Task: estimate the ML-r2SCAN, quasi-harmonic to first order result for Cs2 Er1 F6 Na1 (No. 225).
Answer: mean linear thermal expansion at 300 K by r2SCAN 28 10⁻⁶/K